Machine-learning estimates, not calculations

Formula & System & Functional & Binding energy (positive if they attract) (S_Te(0) + C_i(0) → S_Te–C_i(0)) [eV] \\
\hline
cadmium telluride CdTe & S$_{Te}$–C$_{i}$ pair & surrogate HSE06 & 0.54 \\